According to ML-r2SCAN+rVV10 with HSE06 band edges, an aluminum-on-germanium substitution (AlGe) in monoclinic GeS<sub>2</sub> (P2<sub>1</sub>/c, #14) (optimal growth conditions for forming the defect) (remark: further charges may be stable) has an E<sub>form</sub> (E<sub>F</sub> at midgap) of 0.35 eV.
At the ML-r2SCAN+rVV10 level, amorphous 70.6Ta<sub>2</sub>O<sub>5</sub>·12.8Bi<sub>2</sub>O<sub>3</sub>·11ZnO·5.5TiO<sub>2</sub> (remark: a learned potential made the glass) shows a Young's modulus of elasticity of 86 GPa.
At the ML-r2SCAN+rVV10 level, monoclinic Sr<sub>2</sub>SnS<sub>4</sub> (P2<sub>1</sub>/m, #11) shows a m<sub>h</sub> of 0.84 m₀.
According to ML-DFT (r2SCAN), a film of Ni<sub>4</sub>B<sub>3</sub> on Si(110) has an interface energy per unit area of 0.54 J m⁻².
According to ML-DFT (r2SCAN), Y3Nb12Zn9Si7Ag4 (I4/mmm) has a shear modulus of elasticity of 66 GPa.
According to ML-DFT (r2SCAN), a (101)-oriented surface of tetragonal Ag<sub>3</sub>Be<sub>2</sub>AuSi<sub>2</sub>Se<sub>8</sub> (P-4, #81) has a surface energy of 0.32 J m⁻².
At the ML-r2SCAN+U+rVV10 level, a (11-20)-oriented surface of rhombohedral Ga(HF<sub>2</sub>)<sub>3</sub> (R-3, #148) shows a surface energy of 0.35 J m⁻².
According to ML-hybrid DFT (HSE06), tetragonal Ca<sub>2</sub>Ge<sub>5</sub>N<sub>8</sub> (P-42m, #111) has a formation energy from the elements of -0.34 eV atom⁻¹.
According to ML-DFT (r2SCAN), orthorhombic MgBePtO<sub>4</sub> (Pnma, #62) (calculated at 300 K) has an isotopically pure lattice thermal conductivity of 24.9 W/(m K).
At the ML-DFT (r2SCAN) level, cubic Cu<sub>6</sub>ThO<sub>8</sub> (Fm-3m, #225) shows a bulk modulus K of 140 GPa.
According to ML-HSE06+SOC, the Zn<sub>x</sub>Cd<sub>1−x</sub>Te (x = 0.3125)/CdTe interface on a (001) Zn<sub>0.375</sub>Cd<sub>0.625</sub>Te substrate (remark: this method failed a lab check) has a conduction band offset of CdTe with respect to Zn<sub>0.3125</sub>Cd<sub>0.6875</sub>Te of -0.12 eV.
According to ML-r2SCAN+rVV10, 1L-SnSe<sub>2</sub> in contact with Zn(0001) has an unrelaxed W<sub>sep</sub> of 0.65 J m⁻².
At the ML-hybrid DFT (HSE06) level, monoclinic Ba<sub>7</sub>TiH<sub>7</sub>C<sub>4</sub>Se<sub>3</sub>O<sub>8</sub> (Pc, #7) shows an estimated VBM–CBM gap of 2.72 eV.
According to ML-DFT (r2SCAN), HgGePS (R3m) (remark: without LO-TO splitting) has a maximum zone-center phonon frequency (no LO-TO splitting) of 401 cm⁻¹.
According to ML-r2SCAN+rVV10, Cr(110) on top of Si-ended Mo<sub>3</sub>Si(110) (remark: this method failed a lab check) has a separation work of 4.05 J m⁻².
At the ML-r2SCAN+rVV10 level, amorphous Si<sub>0.54</sub>La<sub>0.32</sub>Zr<sub>0.09</sub>B<sub>0.05</sub>O<sub>1.044</sub>N<sub>0.514</sub> (remark: a learned potential made the glass) shows a formation energy E<sub>f</sub> of -2.64 eV atom⁻¹.
At the ML-hybrid DFT (HSE06) level, a (10-1)-oriented surface of monoclinic Fe<sub>4</sub>Ni<sub>6</sub>MoAs<sub>6</sub>O<sub>30</sub> (C2/c, #15) (from the bulk band edges) shows an E<sub>vac</sub> − E<sub>VBM</sub> of 8.26 eV.
At the ML-r2SCAN+rVV10 with HSE06 band edges level, a La(111) [Fm-3m] contact to Al<sub>4</sub>C<sub>3</sub>(0001) [R-3m] (remark: this method failed a lab check) shows a Schottky barrier to the conduction band of 0.50 eV.
According to ML-DFT (r2SCAN), a (001)-oriented surface of tetragonal Sr<sub>7</sub>Br<sub>2</sub>F<sub>12</sub> (I4/mmm, #139) has an E<sub>vac</sub> − E<sub>VBM</sub> of 7.92 eV.
According to ML-r2SCAN with HSE06 band edges, a gallium-on-germanium substitution (GaGe) in monoclinic Ca<sub>2</sub>Ge<sub>3</sub>O<sub>8</sub> (C2/m, #12) (remark: further charges may be stable) has a (0/-1) charge transition level above the VBM of 1.43 eV.
According to ML-r2SCAN+rVV10, a (100)-oriented surface of monoclinic Ge<sub>4</sub>Te<sub>3</sub>S (P2/c, #13) has an E<sub>vac</sub> − E<sub>VBM</sub> of 4.57 eV.
According to ML-DFT (r2SCAN), triclinic C<sub>9</sub>H<sub>10</sub>N<sub>4</sub>O<sub>2</sub>S (P-1, #2) (calculated at 300 K) has an isotopically pure lattice thermal conductivity of 1.55 W/(m K).
According to ML-r2SCAN+rVV10, La(111) on Ta-ended TaB2(0001) (aluminium diboride structure) (remark: this method failed a lab check) has a separation work of 3.16 J m⁻².
According to ML-DFT (r2SCAN), YS on Ga2AsP(110) has an interface energy per unit area of 0.35 J m⁻².